Surrogate-model predictions for possibly hypothetical materials.

When amorphous Si0.56Al0.2B0.16Zr0.08O1.56N0.17 is calculated with ML-r²SCAN+rVV10 (remark: a learned potential made the glass), the ΔE_form is -2.76 eV atom⁻¹. We ran an ML model of a dielectric-dependent hybrid + spin-orbit coupling on the interface of Ba0.5Pb0.5Sn0.5Ti0.5O3 with KNbO3 on Ca0.5Pb0.5Sn0.5Ti0.5O3(001) (remark: this method failed a lab check) and found that its conduction-band edge of KNbO3 above that of Ba0.5Pb0.5Sn0.5Ti0.5O3 is -1.52 eV. When BP(110) (F-43m) deposited on CuBSe2(101) (I-42d) is calculated with ML-r²SCAN+rVV10 (remark: this method failed a lab check), the work of separation per unit area is 1.18 J/m^2. When the interface of Ga0.6875Al0.3125Sb with Al0.125In0.875As on InP(001) is calculated with ML-HSE06 + spin-orbit coupling (remark: this method failed a lab check), the conduction-band edge of In0.875Al0.125As above that of Al0.3125Ga0.6875Sb is -0.93 eV.